Calculated results with some random noise added

Crystal, Space group, System, Theory, Remark, Binding energy Eb (positive = bound) for neutral defects [eV]
monoclinic HfO2, P21/c, S on O's site next to Sc on Hf's site, approximate HSE06, a level of S_O–Sc_Hf may be missing, 1.67